Machine-learning estimates, not calculations

[estimated r2SCAN] TaC [Fm-3m], Sn migration by the vacancy mechanism, rock-salt, on Ta's site, paired with a vacancy of Ta: migration barrier = 4.84 eV
[ML-predicted HSE06] YOF, Hf_i [+4], rhombohedral: kinetic barrier to long-range diffusion = 2.37 eV
[ML-predicted r2SCAN] HfO2 [P21/c], +2 state of diffusing Ba interstitials, monoclinic: migration barrier = 2.14 eV
[ML-estimated r2SCAN] ZrO2, Ru in interstitial configuration in the +2 charge state, monoclinic: migration enthalpy = 3.59 eV
[ML-HSE06] CdTe [F-43m], B_Cd–V_Cd pair in charge state -3, zinc-blende: migration barrier = 1.91 eV
[ML-predicted r2SCAN] SnO [P4/nmm], Te hopping via vacancies, tetragonal, on O's site, paired with a vacancy of O, charge 0: kinetic barrier to long-range diffusion = 2.4 eV
[estimated r2SCAN] GaAs [F-43m], Fe migration by the interstitial mechanism, zinc-blende, charge +3: migration enthalpy = 0.97 eV
[ML-predicted r2SCAN] zinc-blende AlAs, interstitially diffusing P [+3]: migration barrier = 1.3 eV
[surrogate HSE06] WS2, Zr in interstitial configuration [+2], bulk 2H: migration enthalpy = 1.55 eV
[ML-predicted r2SCAN] rutile TiO2, Ti-site Be with an adjacent Ti vacancy in charge state -6: energy barrier for diffusion (excluding formation) = 1.46 eV
[ML-predicted r2SCAN] La2O3 [P-3m1], C hopping via vacancies, hexagonal, on La's site, paired with a vacancy of La, charge -2: migration barrier = 1.93 eV
[estimated r2SCAN] crystalline InGaZnO4, with Ga and Zn ordered in rows, H in interstitial configuration in charge state -1: long-range migration barrier = 0.84 eV